1. ZrAl5Ge2Rh4Au (P63mc): ML-r²SCAN compression modulus 159 GPa
2. LaTa$_4$Ge$_2$ (lanthanum tantalum germanide) (Cmmm): ML-r²SCAN compression modulus 139 GPa